# Machine-learning estimates for known or invented materials (not calculations)

Calculations on Pmc21 ScAlN2(110) [wurtzite (10-10)] on Amm2 BaTiO3(100) with ML-r2SCAN+rVV10 with HSE06 band edges yield a valence-band offset (ScAlN2 minus BaTiO3) of 1.59 eV.